Rough figures, taken from calculations and perturbed at random

formula  symmetry  case  functional  remark  result
polar orthorhombic HfO2  Pca21, orthorhombic  Br diffusing interstitially, singly negative  approximate DFT-r2SCAN  In r2SCAN a form with the displaced host atom further from the guest, or the host further rearranged, lies up to 0.3 eV below the lowest compact form  [0 0 1] migration barrier 1.34 eV
sapphire (Al2O3)  -  complex of an Y-for-Al substitution and a Hf-for-Al substitution  approximate DFT-HSE06  some electrons of Hf_Al–Y_Al(-2) may be the host's own; some electrons of Hf_Al(-2) may be the host's own  E_bind (Hf_Al′′ + Y_Al^{×} -> (Hf_Al-Y_Al)′′, energy released on pairing) 1.25 eV